Fm-3m NaCl(100) on P6/mmm YGa2(11-20); ML-r2SCAN+rVV10 (remark: this method failed a lab check); ideal work of separation 0.45 J m⁻²
TiC(100) on top of InS(010); ML-r2SCAN+rVV10 (remark: this method failed a lab check); ideal work of separation 1.01 J m⁻²
Pm-3m NbIr3(111) on Fm-3m YP(100); ML-r2SCAN+rVV10 (remark: this method failed a lab check); ideal work of separation 2.86 J m⁻²
ZnSe2(100) on top of YCuS2(100), lattice match 2; ML-r2SCAN+rVV10 (remark: this method failed a lab check); ideal work of separation 0.54 J m⁻²
LiBr(100) on top of tetragonal YSi2(001); ML-r2SCAN+rVV10 (remark: this method failed a lab check); ideal work of separation 0.36 J m⁻²
R-3m Bi4Te3(10-14) on I4/mmm Rb2CaH4(001); ML-r2SCAN+rVV10 (remark: this method failed a lab check); ideal work of separation 0.28 J m⁻²
NbFeSb(110) on top of Mo(110); ML-r2SCAN+rVV10 (remark: this method failed a lab check); ideal work of separation 4.61 J m⁻²
NdAlO3(11-20) on top of Sr3P2O8(01-12); ML-r2SCAN+rVV10 (remark: this method failed a lab check); ideal work of separation 1.43 J m⁻²
Cu3Ge(100) on top of MgGeP2(110); ML-r2SCAN+rVV10 (remark: this method failed a lab check); ideal work of separation 1.41 J m⁻²
LaCuO2(01-12) on top of Au(100); ML-r2SCAN+rVV10 (remark: this method failed a lab check); ideal work of separation 1.06 J m⁻²
MgB2(10-11) on top of WS2(0001); ML-r2SCAN+rVV10 (remark: this method failed a lab check); ideal work of separation 0.59 J m⁻²
Pr(0001) on top of Ag2GeS3(100); ML-r2SCAN+rVV10 (remark: this method failed a lab check); ideal work of separation 2.93 J m⁻²
RhSi(110) on top of GaAs(100); ML-r2SCAN+rVV10 (remark: this method failed a lab check); ideal work of separation 1.75 J m⁻²
P42/mnm IrO2(110) on P4/mmm BaNb7O9(001); ML-r2SCAN+rVV10 (remark: this method failed a lab check); ideal work of separation 2.51 J m⁻²
ScNi2(111) on top of Pt(110); ML-r2SCAN+rVV10 (remark: this method failed a lab check); ideal work of separation 5.57 J m⁻²
SrGd2O4(100) on top of cubic C(100); ML-r2SCAN+rVV10 (remark: this method failed a lab check); ideal work of separation 1.30 J m⁻²
KLaO2(10-14) on top of NbB(010); ML-r2SCAN+rVV10 (remark: this method failed a lab check); ideal work of separation 1.73 J m⁻²
R-3m KLaO2(10-14) on P63/mmc MoTe2(0001); ML-r2SCAN+rVV10 (remark: this method failed a lab check); ideal work of separation 0.35 J m⁻²
MgAl2O4(100) on top of YFeO3(110); ML-r2SCAN+rVV10 (remark: this method failed a lab check); ideal work of separation 3.44 J m⁻²
In(101) on top of ZrSiS(001); ML-r2SCAN+rVV10 (remark: this method failed a lab check); ideal work of separation 0.54 J m⁻²
InAs(100) on top of hexagonal BN(0001); ML-r2SCAN+rVV10 (remark: this method failed a lab check); ideal work of separation 0.30 J m⁻²
PbTe(100) on top of hexagonal MoTe2(0001); ML-r2SCAN+rVV10 (remark: this method failed a lab check); ideal work of separation 0.36 J m⁻²
Pm-3m TiRe(100) on P-3m1 CaMg2As2(10-11); ML-r2SCAN+rVV10 (remark: this method failed a lab check); ideal work of separation 2.31 J m⁻²
P4/nmm PrOBr(001) on P42/nmc ZrO2(001); ML-r2SCAN+rVV10 (remark: this method failed a lab check); ideal work of separation 0.38 J m⁻²
InGaSb2(100) [zincblende (110)] on top of AlF3(10-14); ML-r2SCAN+rVV10 (remark: this method failed a lab check); ideal work of separation 0.48 J m⁻²
TaN(10-11) [P-62m] on top of Ca3Ti2O7(100); ML-r2SCAN+rVV10 (remark: this method failed a lab check); ideal work of separation 1.63 J m⁻²
Pt2Ge(10-11) on top of NdHg(110), lattice match 2; ML-r2SCAN+rVV10 (remark: this method failed a lab check); ideal work of separation 3.09 J m⁻²
TbAs(100) on top of AlNbO4(001); ML-r2SCAN+rVV10 (remark: this method failed a lab check); ideal work of separation 0.66 J m⁻²
SiSe2(110) on top of ThCl4(001); ML-r2SCAN+rVV10 (remark: this method failed a lab check); ideal work of separation 0.18 J m⁻²
hexagonal C(0001) on top of CuInS2(101); ML-r2SCAN+rVV10 (remark: this method failed a lab check); ideal work of separation 0.22 J m⁻²
Im-3m Li(111) on P-6m2 NbN(10-11), fit 4; ML-r2SCAN+rVV10 (remark: this method failed a lab check); ideal work of separation 2.36 J m⁻²
MgSb2O6(100) on top of V(110); ML-r2SCAN+rVV10 (remark: this method failed a lab check); ideal work of separation 5.14 J m⁻²